Machine-learning estimates, not calculations

hexagonal Tm(10-10)/α-Pt2Si(112) junction; ML-estimated r2SCAN+rVV10; interface separation energy: 4.28 J m⁻²
P4/nmm PaAs2(001) on Fm-3m TbTe(100); ML-estimated r2SCAN+rVV10; interface separation energy: 0.92 J m⁻²
hexagonal HfB2(10-11)/cubic Rb2O(111) junction; ML-estimated r2SCAN+rVV10 (remark: this method failed a lab check: work of separation); interface separation energy: 0.51 J m⁻²
hexagonal YCu5(0001)/trigonal SiTe2(0001) junction; ML-estimated r2SCAN+rVV10; interface separation energy: 2.02 J m⁻²
hexagonal Nb2GaC(0001)/fcc Au(110) junction; ML-estimated r2SCAN+rVV10; interface separation energy: 3.89 J m⁻²
hexagonal LaCu2(0001)/orthorhombic TiGe2(010) junction; ML-estimated r2SCAN+rVV10; interface separation energy: 2.52 J m⁻²
fcc Au(111)/hexagonal Al5C3N(0001) junction; ML-estimated r2SCAN+rVV10 (remark: this method failed a lab check: work of separation); interface separation energy: 1.17 J m⁻²
hexagonal Ta4AlC3(0001)/cubic CdS(111)A junction; ML-estimated r2SCAN+rVV10 (remark: this method failed a lab check: work of separation); interface separation energy: 2.41 J m⁻²